A fitted model's guesses for possibly hypothetical materials (not calculations)

We ran ML-r2SCAN+rVV10 on ML ZrS2 in contact with Cu (110) and found that its unrelaxed work of separation W_sep is 1.32 J/m^2.
We ran ML-r2SCAN+rVV10 on ML ZrSe2 in contact with ZrN (100) and found that its unrelaxed work of separation W_sep is 1.64 J/m^2.